Estimated by a model fitted to DFT

## ordered Hf0.5Zr0.5O2 (#7), Re–La defect pair (ReHf–LaHf), ordered alloy structure
surrogate HSE06 results
complex binding energy (positive if bound) for (La_{Hf}-Re_{Hf})²⁺ from La_{Hf}¹⁻ + Re_{Hf}³⁺: 0.64 eV